ML-r²SCAN+rVV10 gives SnF4(001) with a SrHg(111) overlayer (remark: this method failed a lab check) a work of separation of 2.80 J/m².